Machine-learning estimates, not calculations

Compound, Functional, Work of separation [J m-2]
ZrSiO4 (100) on a Ba2ZnN2 (110) substrate, ML-estimated r2SCAN+rVV10, 0.75